Surrogate-model predictions

We ran ML-estimated r²SCAN+rVV10 on a tetragonal SmSF(001)/tetragonal AlGaAs$_2$(100) [zincblende (110)] junction and found that its work of separation is 0.8 J/m².

When a cubic LiAlSi(100)/tetragonal ThCl$_4$(001) junction is calculated with ML-estimated r²SCAN+rVV10, the work of separation is 0.73 J/m².

When Fm-3m Co2MnGa(110) on Pm-3n Mo3Ge(110) is calculated with ML-estimated r²SCAN+rVV10, the work of separation is 4.7 J/m².

We ran ML-estimated r²SCAN+rVV10 on a hexagonal NbGe$_2$(0001)/trigonal Ti$_2$O(0001) junction and found that its work of separation is 4.72 J/m².

When an orthorhombic KNbO$_3$(100)/cubic K$_2$Te(110) junction is calculated with ML-estimated r²SCAN+rVV10, the work of separation is 0.23 J/m².

We ran ML-estimated r²SCAN+rVV10 on a hexagonal Zr$_2$InN(0001)/cubic CuI(110) junction (remark: this method failed a lab check: work of separation) and found that its work of separation is 1.89 J/m².

When Cmcm ZrGe2(010) on Fd-3m LaMg2(100) is calculated with ML-estimated r²SCAN+rVV10, the work of separation is 2.69 J/m².

When a cubic Fe$_3$Si(110)/hexagonal YSi$_2$(11$\bar{2}$0) junction is calculated with ML-estimated r²SCAN+rVV10, the work of separation is 2.61 J/m².

When Pm-3m VRh3(110) on R-3m Ti5Al2C3(0001) is calculated with ML-estimated r²SCAN+rVV10, the work of separation is 5.24 J/m².

We ran ML-estimated r²SCAN+rVV10 on B-terminated YB$_2$(0001) with a Co(0001) overlayer (remark: this method has passed no lab check, and failed one on pairs that react) and found that its work of separation is 5.61 J/m².

When a cubic Co(100)/cubic Co$_2$MnAl(111) junction is calculated with ML-estimated r²SCAN+rVV10, the work of separation is 4.98 J/m².

We ran ML-estimated r²SCAN+rVV10 on V-terminated SrVO$_3$(001) with a Sr(001) overlayer (remark: this method has passed no lab check, and failed one on pairs that react) and found that its work of separation is 2.47 J/m².

When Mo$_2$C(111) with an Ir(111) overlayer is calculated with ML-estimated r²SCAN+rVV10 (remark: this method has passed no lab check, and failed one on pairs that react), the work of separation is 4.17 J/m².

When P6/mmm LaGa2(10-11) on Fm-3m BaF2(111) is calculated with ML-estimated r²SCAN+rVV10 (remark: this method failed a lab check: work of separation), the work of separation is 0.59 J/m².

We ran ML-estimated r²SCAN+rVV10 on a cubic Sr$_3$SnO(100)/cubic FeNi$_3$(110) junction and found that its work of separation is 2.28 J/m².

When MgF$_2$(110) with a Ce(001) overlayer is calculated with ML-estimated r²SCAN+rVV10 (remark: this method failed a lab check: a work of adhesion's change between two substrates), the work of separation is 0.83 J/m².